Crystal  Symmetry  Case  Functional  Remark  Result
YAG  Ia-3d  Ti_Al  ML-r²SCAN with HSE06 band edges  further charges may be stable  (-1/0) defect level above the top of the valence band 5.9 eV
InGa3CuS5  P-42m  S vacancy, in the growth that favours it most  ML-r²SCAN with HSE06 band edges  further charges may be stable  formation energy ΔEf with the Fermi level at the center of the bandgap 1.2 eV
Tl2CaF8  C2/m  -  ML-HSE06  -  predicted energy band gap 4.5 eV
Cd3CaSe4(102) surface  I-42m  -  ML-r²SCAN+rVV10  -  VBM depth below vacuum 6.0 eV
melt-quenched amorphous Ga–Ge–Te (14 at.% Ga, 54 at.% Ge and 32 at.% Te)  -  -  ML-r²SCAN with HSE06's shift  a learned potential made the glass; this method failed a lab check  predicted band gap energy by the Tauc method 0.5 eV
Li3Sn4O12  P-1  -  ML-HSE06  -  predicted energy band gap 2.4 eV
ordered Mg0.8Zn0.2Se(11-20) surface  R3m  from the bulk band edges  ML-r²SCAN+rVV10  -  VBM depth below vacuum 6.3 eV
K3Mg3Cd3Ga20Ni6  P4/mmm  -  ML-r2SCAN  -  ρ(300 K) 24 μΩ·cm